Predictions of a model fitted to DFT for materials that may not exist.

ML-r2SCAN run on calcium palladium sulfide (CaPd₄S₄) (space group I4/mmm) finished: cohesive energy = 4.09 eV atom⁻¹
ML-r2SCAN run on ScNi12Al3 (space group P4/mmm) finished: ρλ along the most favorable axis = 13.3 ×10⁻¹⁶ Ω m²
ML-r²SCAN+U and HSE06 run on Mn₅Fr₁₀Cl₁₂F₁₈ (space group P2/c) finished: n_max − n_min = 0.068
ML-r2SCAN run on Ca-Pd compound Ca₃Pd₂ (space group P3̄m1) finished: width of the energy range where the principal components of Re ε differ in sign = 0.000 eV
ML-r2SCAN run on Ga₁₁H₂₀N₂Te₂ (space group Pc) finished: r2SCAN-calculated gap in the absence of spin-orbit effects = 2.12 eV
ML-r2SCAN run on Al2In5Ga2H5W2 (space group I4/mmm) finished: volume = 16.1 Å³/atom
ML-r2SCAN run on magnesium platinum arsenide (Mg₅Pt₄As) (space group I4/mmm) finished: C44 = 45.7 GPa
ML-r²SCAN+rVV10 run on Cs₂ISe (space group P6₃mc) finished: estimated min. direct gap = 1.92 eV
ML-r²SCAN+rVV10 shifted to the HSE06 gap run on Cs2LaB6O3Br15 (space group P-31c) finished: real part of the refractive index for E ∥ c at 589 nm = 1.74
ML-HSE06+SOC run on In₀.₀₆₂₅Al₀.₁₂₅Ga₀.₈₁₂₅As₀.₇₅P₀.₂₅/InAs₁₋ₓPₓ (x = 0.875) (substrate: GaAs(001)) finished: estimated energy gap of InAs₀.₁₂₅P₀.₈₇₅ = 1.28 eV
ML-r²SCAN shifted to the HSE06 gap+SOC run on Ba2Mn6Si2S11 (space group Cmmm) finished: lowest photon energy with direct absorption coefficient α_dir ≥ 10 μm⁻¹ = 3.22 eV
ML-r2SCAN run on copper tin fluoride (CuSnF₆) (space group R3̄), (101̄4) surface finished: energy of occupied surface states above the valence band maximum = 0.138 eV
ML-r²SCAN+rVV10 run on tantalum niobium sulfide (TaNb₂S₆) (space group C2/m) finished: longitudinal wave speed c_L = 3.93 km s⁻¹
ML-r²SCAN and HSE06 run on beryllium gallium tin oxide (Be₂Ga₂SnO₇) (space group Pmc2₁) finished: highest polar LO phonon frequency = 1016 cm-1
ML-r2SCAN run on Hf-Ga-Pt-Rh compound HfGaPt₃Rh₃ (space group R3̄m) finished: net spin moment = 0.000 μ_B/atom
ML-r²SCAN+rVV10 and r²SCAN run on Sr₆TeS₅ (space group C2/m) finished: strongest IR peak position = 177 cm-1